Estimates for ideal, clean interfaces

Task: estimate the ML-r2SCAN+rVV10 result for the BaB2Se6 (001)/Rb3AuO (110) interface.
Answer: work of separation per unit area 0.3 J/m2

Task: estimate the ML-r2SCAN+rVV10 result for the CuGaTe2 (110)/TiS3 (001) interface.
Answer: work of separation per unit area 0.2 J/m2

Q: What does ML-r2SCAN+rVV10 give for P42/mnm MoO2(101) on I4/mcm Fe2B(211)?
A: The work of separation per unit area is 2.3 J/m2.

Task: estimate the ML-r2SCAN+rVV10 result for Rh (001)/Ta-terminated tungsten carbide-type TaN (10−12) (remark: this method has passed no lab check, and failed one on pairs that react).
Answer: interface separation energy 5.7 J/m2

Task: estimate the ML-r2SCAN+rVV10 result for the Y2BiO2 (101)/Ca3GeO (121) interface (remark: this method failed a lab check: work of separation).
Answer: work of separation per unit area 1.5 J/m2

Task: estimate the ML-r2SCAN+rVV10 result for Pnma CoB(210) on F-43m AlAs(100) (remark: this method failed a lab check: work of separation).
Answer: work of separation per unit area 2.1 J/m2

Q: What does ML-r2SCAN+rVV10 give for the ZrSi (010)/Sc4C3 (100) interface (remark: this method failed a lab check: work of separation)?
A: The work of separation per unit area is 2.2 J/m2.

Task: estimate the ML-r2SCAN+rVV10 result for Pm-3m YZn(100) on Fm-3m InTe(100).
Answer: work of separation per unit area 2.2 J/m2